Rough figures, taken from calculations and perturbed at random

4H-SiC in P63mc, B on Si's site next to Cl on C's site
functional: approximate HSE06
binding energy (positive if they attract) (B_Si(-1) + Cl_C(0) → B_Si–Cl_C(-1)): 1.75 eV

baddeleyite-type HfO2, complex of F substituting for O and a Nb atom occupying a Hf site
functional: approximate HSE06
binding energy (positive if they attract) (F_O(+1) + Nb_Hf(0) → F_O–Nb_Hf(+1)): 0.45 eV